formula	space group	theory	low-frequency dielectric constant
K3Na2PdF6	R-3m	ML-r²SCAN	6.6
NdCoO3	Pnma	ML-r²SCAN+U and HSE06	17.6